{"compound": "AlMo10Au4N9", "space_group": "I4/mmm", "method": "ML-r²SCAN", "modulus of rigidity [GPa]": 108}
{"compound": "Li5CoO4", "space_group": "Pmn21", "method": "ML-r2SCAN+U and HSE06", "static dielectric constant κ": 8.8}
{"compound": "GaAs0.8125P0.1875/In0.5Ga0.5As on GaAs(001)", "method": "ML-HSE06+SOC", "remark": "this method failed a lab check", "CBO (In0.5Ga0.5As − GaAs0.8125P0.1875) [eV]": -0.46}
{"compound": "amorphous Mn–C–N (39 at.% Mn, 4 at.% C and 57 at.% N, ρ = 2.889 g/cm³)", "method": "ML-r2SCAN+rVV10", "remark": "a learned potential made the glass", "elastic modulus (E) [GPa]": 233}
{"compound": "YNiN4Ge2(010) surface", "space_group": "Cmm2", "method": "ML-r²SCAN", "workfunction [eV]": 4.37}
{"compound": "C4ON2", "space_group": "Cmcm", "system": "(112) surface", "method": "an ML model of the study of adsorption in HSE06+D4 (starting from r2SCAN's structures)", "HSE06-D4 adsorption energy of CO [eV]": -0.34}
{"compound": "Sr4Dy6Cu3Ge5O26", "space_group": "P-1", "method": "ML-r²SCAN", "remark": "4f levels left out", "predicted VBM–CBM gap [eV]": 1.43}
{"compound": "ordered Ge0.3125Si0.6875", "space_group": "P1", "system": "nitrogen incorporated on the germanium sublattice (NGe), growth conditions giving the lowest defect formation energy", "method": "ML-r2SCAN with HSE06 band edges", "remark": "further charges may be stable", "ΔH_f (E_F = E_VBM + E_g/2) [eV]": 3.69}
{"compound": "Ho3GaTe2", "space_group": "C2/m", "method": "ML-r2SCAN+rVV10", "modulus of rigidity [GPa]": 38.1}
{"compound": "1L-ZrNCl in contact with Rh(100)", "method": "ML-r2SCAN+rVV10", "W_ad (unrelaxed) [J/m^2]": 0.54}
{"compound": "Li2B3C3(11-20) surface", "space_group": "P6_3/mcm", "method": "ML-r²SCAN", "workfunction [eV]": 4.01}
{"compound": "Hf2CoIr(110) surface", "space_group": "Fm-3m", "method": "ML-r2SCAN+rVV10", "workfunction [eV]": 4.26}
{"compound": "Zr2Ga/AlGaSb2(001) Schottky contact", "method": "ML-r2SCAN with HSE06 band edges", "remark": "this method failed a lab check", "electron Schottky barrier [eV]": 0.48}
{"compound": "amorphous As–Se–S (31 at.% As, 25 at.% Se and 44 at.% S)", "method": "ML-r²SCAN", "remark": "a learned potential made the glass", "static k value": 8.7}
{"compound": "BiCoSe", "space_group": "P2_13", "method": "ML-r2SCAN+rVV10", "modulus of rigidity [GPa]": 71}
{"compound": "amorphous La57Ca31Mg12 oxynitride with 26% N", "method": "ML-r2SCAN with HSE06's shift", "remark": "a learned potential made the glass; this method failed a lab check", "predicted band gap energy by the Tauc method [eV]": 2.86}
{"compound": "amorphous NbLaHfOx (Nb:La:Hf = 62:20:18)", "method": "ML-r2SCAN with HSE06's shift", "remark": "a learned potential made the glass; this method failed a lab check", "predicted band gap energy by the Tauc method [eV]": 4.37}
{"compound": "LuYN2", "space_group": "R-3m", "system": "yttrium vacancy diffusion, ion charge: 3, path: the easiest", "method": "ML-HSE06 on a learned potential's paths", "activation barrier for hopping [eV]": 3.19}
{"compound": "Si3O3N2", "space_group": "Cc", "method": "ML-HSE06", "predicted VBM–CBM gap [eV]": 6.46}
{"compound": "1L-ZrSe3 in contact with Nb2CS2", "method": "ML-r2SCAN+rVV10", "W_ad (unrelaxed) [J/m^2]": 0.33}
{"compound": "TiW3", "space_group": "Fm-3m", "system": "tungsten vacancy diffusion, path: the easiest", "method": "ML-r2SCAN on a learned potential's paths", "activation barrier for hopping [eV]": 2.51}
{"compound": "Ba2CeAgAs3", "space_group": "P1", "method": "ML-r2SCAN+rVV10", "modulus of rigidity [GPa]": 28.0}
{"compound": "NaMgF3", "space_group": "P6_3/mmc", "system": "sulfur incorporated on the fluorine sublattice (SF)", "method": "ML-HSE06", "remark": "further charges may be stable", "acceptor level (0/−1) above E_v [eV]": 5.03}
{"compound": "NaCa2AsPtO6", "space_group": "Cm", "method": "ML-HSE06", "predicted VBM–CBM gap [eV]": 3.29}